## amorphous Si71Sc21Ti8 oxide
ML-DFT (r2SCAN) results
remark: a learned potential made the glass
formation energy: -3.1 eV/atom

## silicon yttrium tantalum oxynitride glass (Si$_{0.46}$Y$_{0.28}$Ta$_{0.26}$O$_{1.101}$N$_{0.593}$)
ML-DFT (r2SCAN) results
remark: a learned potential made the glass
formation energy: -2.5 eV/atom

## Si$_{0.45}$S$_{0.36}$Sb$_{0.19}$ glass
ML-r²SCAN+D3 results
remark: a learned potential made the glass
formation energy: -0.2 eV/atom

## As$_{0.28}$Ge$_{0.2}$S$_{0.2}$Se$_{0.18}$Te$_{0.14}$ glass
ML-r²SCAN+D3 results
remark: a learned potential made the glass
formation energy: -0.1 eV/atom

## aluminum tin oxynitride glass (Al$_{0.72}$Sn$_{0.28}$O$_{1.34}$N$_{0.2}$)
ML-DFT (r2SCAN) results
remark: a learned potential made the glass
formation energy: -2.5 eV/atom

## amorphous Ga47Sc39Al14 oxynitride with 20% N
ML-DFT (r2SCAN) results
remark: a learned potential made the glass
formation energy: -2.5 eV/atom

## As$_{0.56}$S$_{0.44}$ glass
ML-r²SCAN+D3 results
remark: a learned potential made the glass
formation energy: 0.0 eV/atom

## Ga$_{0.44}$Ge$_{0.24}$Si$_{0.19}$Te$_{0.13}$ glass
ML-r²SCAN+D3 results
remark: a learned potential made the glass
formation energy: -0.2 eV/atom